A fitted model's guesses for known or invented materials:

amorphous Ti85Sr15 oxide
functional: ML-r²SCAN
remark: a learned potential made the glass
dielectric constant κ (static): 27.6